Calculated results with some random noise added

According to approximate HSE, Ag migration by the interstitial mechanism in Al2O3 in C2/m (θ-phase, charge +1) (remark: The lowest form's or the saddle's largest moves, in the smaller cell and then in HSE06, add up to over 0.8 Å, so HSE06's value is less sure) has a migration barrier (along [0 1 0]) of 0.47 eV.
According to approximate HSE, H_{i}-Ca_{Hf} in monoclinic HfO2 in P2_1/c (remark: the host may rearrange around Ca_Hf–H_i(+2); the host may rearrange around Ca_Hf–H_i(+1)) has a transition level below conduction band (+2/+1) of 5.73 eV.